Sr₂Ru₆P₅ (I4/mmm, no. 139)
functional: ML-r2SCAN
compression modulus: 103 GPa

Fm-3m Rb2Te(111) on P63/mmc BN(0001), fit 2
functional: ML-r²SCAN+rVV10 with HSE06 band edges
VBM of Rb₂Te relative to BN: 3.12 eV

melt-quenched amorphous Ge₃₈Sb₄Te₁₃Se₄₅
functional: ML-r²SCAN with HSE06's shift
remark: a learned potential made the glass; this method failed a lab check
predicted Tauc gap: 0.95 eV

Sr2AuZn3S4 (P-4m2)
functional: ML-r2SCAN
compression modulus: 64 GPa

AgAlO2 (R-3m), Co on Al's site
functional: ML-HSE06
remark: further charges may be stable
acceptor ionization energy (0/-1): 1.44 eV

TiV₂Si₆ (C222, no. 21), (010) slab
functional: ML-PBEsol
E_vac − EF: 4.03 eV

CaSrCoH₆ (Amm2, no. 38)
functional: ML-r2SCAN
predicted Eg: 0.00 eV

Ag3In on diamond(111)
functional: ML-r²SCAN with HSE06 band edges
remark: this method failed a lab check
Schottky barrier height for electrons: 4.06 eV

CsTiBO₄ (P6₃mc, no. 186), (21-30) slab
functional: ML-r2SCAN
valence band maximum below the vacuum level: 5.94 eV

In0.4375Al0.4375Ga0.125P0.625Sb0.375/AlAs on GaP0.375Sb0.625(001)
functional: ML-HSE06 + spin-orbit coupling
remark: this method failed a lab check
CBM of AlAs relative to In₀.₄₃₇₅Al₀.₄₃₇₅Ga₀.₁₂₅P₀.₆₂₅Sb₀.₃₇₅: -0.28 eV

K₂Sr₄Yb₄F₂₃ (Cmmm, no. 65)
functional: ML-HSEsol
predicted Eg: 1.06 eV

NiGe(001) [Pnma] deposited on CsPbCl₃(100) [Pm-3m]
functional: ML-r²SCAN+rVV10 with HSE06 band edges
remark: this method failed a lab check
Schottky barrier height for electrons: 0.70 eV

Cr₃In₃₂Co₈Tc (Cmmm, no. 65)
functional: ML-r2SCAN
predicted Eg: 0.00 eV

bcc molybdenum, germanium dissolved at low concentration
functional: ML-r2SCAN
enthalpy of dissolution of the solute from its elemental form: -0.04 eV

Ta₅Mn₄Co (P4/mmm, no. 123)
functional: ML-r2SCAN
modulus of rigidity (G): 116 GPa

Mg (Fm-3m), dilute Pd solute
functional: ML-r2SCAN
enthalpy of dissolution of the solute from its elemental form: -1.32 eV